# Predictions of a model fitted to DFT for real and hypothetical materials

ML-r²SCAN+rVV10 with HSE06 band edges gives cubic MgS (100) contacted by cubic Pd13Te3 (100) (remark: this method failed a lab check) a φ_Bn of 1.6 eV.
ML-r2SCAN meta-GGA predicts that CPdPb (I-4c2, No. 120) has a bulk modulus K of 77 GPa.
ML-r²SCAN+rVV10 gives the ML GaSe/NiSi2 (111) interface an unrelaxed W_sep of 0.3 J/m2.
ML-HSE06 + SOC gives In0.4375Al0.5625As/GaAs0.8125P0.1875 on GaAs(110) (remark: this method failed a lab check) a hole barrier from In0.4375Al0.5625As into GaAs0.8125P0.1875 of 0.0 eV.
ML-r2SCAN meta-GGA gives Hf5ZrTi3N11 (Pmmm, No. 47) a shear modulus μ of 157 GPa.
ML-r²SCAN with hybrid band edges predicts that an a-Sc0.7Ti0.3O1.65 gate dielectric on GaN (remark: a learned potential made the glass; this method failed a lab check) has an electron barrier from GaN into Sc0.7Ti0.3O1.65 of 1.3 eV.
ML-r²SCAN with hybrid band edges gives amorphous Ca0.9Tm0.1O1.05 on GaAs (remark: a learned potential made the glass; this method failed a lab check; 4f levels left out) an electron barrier from GaAs into Ca0.9Tm0.1O1.05 of 1.4 eV.
ML-r2SCAN meta-GGA gives GePd3Pb2Br18 (P-1, No. 2) a shear modulus μ of 4.5 GPa.
ML-HSE06 hybrid DFT gives CaSi3O4(OH)3·H2O (P21, No. 4) an estimated band gap of 5.4 eV.
ML-r²SCAN+rVV10 gives the Tl (0001)–Li2SiO3 (100) (lithium metasilicate type) interface (remark: this method failed a lab check) an interfacial work of separation of 0.3 J/m2.
ML-r²SCAN+rVV10 predicts that a bcc W (100)/cubic V3Sn (100) stack (remark: this method failed a lab check) has an interfacial work of separation of 5.6 J/m2.
ML-r²SCAN with HSE06's shift predicts that non-crystalline Ti-Al-Ge-O (cation ratio Ti:Al:Ge = 56:29:15) (remark: a learned potential made the glass; this method failed a lab check) has an estimated Tauc gap of 4.2 eV.
ML-r²SCAN+rVV10 predicts that Ta2CTeS (P3m1, No. 156) has a plasma energy ħω_p of 2.4 eV.
ML-r²SCAN+rVV10 with HSE06 band edges gives the ML WSi2N4/TiSe2 interface (remark: this method failed a lab check) a φ_Bn of 2.3 eV.
ML-HSE06 hybrid DFT gives the (10-14) surface of CsGdTe2 (R-3m) (from the bulk band edges) a VBM depth below vacuum of 4.6 eV.
ML-r2SCAN meta-GGA predicts that NaAcP2S6 (P-1) has an electronic part of the relative permittivity at the r²SCAN level of 4.8.
ML-r2SCAN meta-GGA gives TiPd5Zn4 (Pnma, No. 62) a plasma energy ħω_p of 3.5 eV.
ML-r²SCAN+rVV10 gives a cubic LaSe (100)/tetragonal BaTe3 (001) stack (remark: this method failed a lab check) an interfacial work of separation of 1.4 J/m2.
ML-r²SCAN+rVV10 gives LiHfHg (P63/mmc) an estimated band gap of 0.0 eV.
ML-r2SCAN meta-GGA predicts that Er5Pt4 (Pnma) has a plasma energy ħω_p of 2.2 eV.
ML-r2SCAN meta-GGA gives Li5BO4 (Pmmn, No. 59) an isotopically pure average lattice thermal conductivity at 300 K (r2SCAN, BTE) of 10 W/(m·K).
ML-PBEsol + SOC predicts that FeNb2Se4 (C2/m) has an intrinsic resistivity at 300 K of 153 μΩ·cm.
ML-r2SCAN meta-GGA gives Rb3LiF4 (Cmc21, No. 36) an electron effective mass m* of 0.5 m_e.
ML-r²SCAN+rVV10 predicts that InZnAlF6 (Pnma, No. 62) has an E_f of -3.0 eV/atom.
ML-r2SCAN meta-GGA gives the (11-24) surface of Cr5O6 (P63/mcm) a workfunction of 3.8 eV.
ML-r²SCAN+rVV10 gives a cubic PbSe (100)/tetragonal Cu2HgGeS4 (110) stack (remark: this method failed a lab check) an interfacial work of separation of 0.5 J/m2.
ML-r²SCAN+rVV10 gives CH2ClRuN5 (P21/c, No. 14) a bulk modulus K of 34 GPa.
ML-r²SCAN+rVV10 predicts that Sc2RaYTe4 (P2/m, No. 10) has a bulk modulus K of 56 GPa.
ML-r²SCAN+rVV10 predicts that amorphous P77S23 oxide (remark: a learned potential made the glass) has a ΔE_form of -2.1 eV/atom.
ML-r2SCAN meta-GGA predicts that ZrGa12B2Pt4 (P4/mbm, No. 127) has a plasma energy ħω_p of 3.7 eV.
ML-r2SCAN meta-GGA gives Mg3Al2V2TeS8 (Imma, No. 74) an isotopically pure average lattice thermal conductivity at 300 K (r2SCAN, BTE) of 8 W/(m·K).
an ML model of a dielectric-dependent hybrid + SOC predicts that the junction between SrHf0.75Sn0.25O3 and Sr0.5Pb0.5ZrO3 grown on Sr0.5Pb0.5Sn0.75Ti0.25O3(001) (remark: this method failed a lab check) has an electron barrier from SrHf0.75Sn0.25O3 into Sr0.5Pb0.5ZrO3 of -1.1 eV.